1. Cd$_2$Ra$_2$As$_2$O (space group #194), neutral vacancy on the As sublattice, As-rich: ML-r2SCAN E$_{form}$ 2.80 eV
2. PtGaTe$_4$ (platinum gallium telluride) (space group #12), neutral vacancy on the Pt sublattice, Pt-rich: ML-r2SCAN E$_{form}$ 2.18 eV
3. TmRu4Si2 (space group Pnnm), neutral Ru vacancy, Ru-rich: ML-r2SCAN E$_{form}$ 1.44 eV
4. MgNi4Ir2O9 (space group Pnnn), neutral O vacancy, O-rich: ML-r2SCAN E$_{form}$ 3.18 eV
5. perovskite NbCaO$_3$, neutral vacancy on the O sublattice, O-rich: ML-r2SCAN E$_{form}$ 6.23 eV
6. Pt-Zn compound Pt$_3$Zn$_5$ (space group #87), neutral vacancy on the Pt sublattice, Pt-rich: ML-r2SCAN E$_{form}$ 1.32 eV
7. Mg-Ir-Ag compound Mg$_8$IrAg$_2$ (space group #2), neutral vacancy on the Ir sublattice, Ir-rich: ML-r2SCAN E$_{form}$ 2.33 eV
8. CsBi$_4$Se$_7$ (cesium bismuth selenide) (space group #12), neutral vacancy on the Bi sublattice, Bi-rich: ML-r2SCAN E$_{form}$ 2.05 eV
9. MnV$_{72}$Ge$_{23}$N$_{24}$ (space group #42), neutral vacancy on the N sublattice, N-rich: ML-r2SCAN E$_{form}$ 1.81 eV
10. ZnSnAs2 (space group I-42d), neutral As vacancy, As-rich: ML-r2SCAN E$_{form}$ 1.96 eV
11. Al$_2$ZnGeN$_4$ (space group #111), neutral vacancy on the N sublattice, N-rich: ML-r2SCAN E$_{form}$ 4.45 eV
12. NaAgPuS$_3$ (sodium silver plutonium sulfide) (space group #11), neutral vacancy on the Na sublattice, Na-rich: ML-r2SCAN+rVV10 E$_{form}$ 3.26 eV
13. Ta$_2$O$_3$I$_4$ (space group #12), neutral vacancy on the I sublattice, I-rich: ML-r2SCAN E$_{form}$ 1.99 eV
14. Zr$_2$GeN (space group #194), neutral vacancy on the N sublattice, N-rich: ML-r2SCAN E$_{form}$ 4.08 eV
15. PbSn$_2$O$_4$ (lead tin oxide) (space group #20), neutral vacancy on the O sublattice, O-rich: ML-r2SCAN E$_{form}$ 3.48 eV
16. Hg$_3$Hf$_{19}$As$_7$C$_{34}$ (space group #143), neutral vacancy on the As sublattice, As-rich: ML-r2SCAN+rVV10 E$_{form}$ 1.78 eV
17. cadmium indate (space group #227), neutral vacancy on the O sublattice, O-rich: ML-r2SCAN E$_{form}$ 4.02 eV
18. Pd-Pt-Zn compound Pd$_2$Pt$_3$Zn$_4$ (space group #164), neutral vacancy on the Zn sublattice, Zn-rich: ML-r2SCAN E$_{form}$ 1.82 eV
19. Sr-Pt-Cu-Al compound SrPt$_2$CuAl (space group #123), neutral vacancy on the Al sublattice, Al-rich: ML-r2SCAN E$_{form}$ 2.40 eV
20. Pd$_2$HfO$_6$ (palladium hafnium oxide) (space group #12), neutral vacancy on the Hf sublattice, Hf-rich: ML-r2SCAN E$_{form}$ 14.20 eV
21. Cu$_2$ZnO$_3$ (copper zinc oxide) (space group #59), neutral vacancy on the O sublattice, O-rich: ML-r2SCAN E$_{form}$ 2.63 eV
22. Sc$_{12}$Si$_3$GeSb$_8$ (space group #8), neutral vacancy on the Sc sublattice, Sc-rich: ML-r2SCAN E$_{form}$ 3.07 eV
23. Sc-Pt compound ScPt$_2$ (space group #141), neutral vacancy on the Sc sublattice, Sc-rich: ML-r2SCAN E$_{form}$ 4.55 eV
24. ZrZn3Te2 (space group P4/mmm), neutral Zn vacancy, Zn-rich: ML-r2SCAN E$_{form}$ -0.19 eV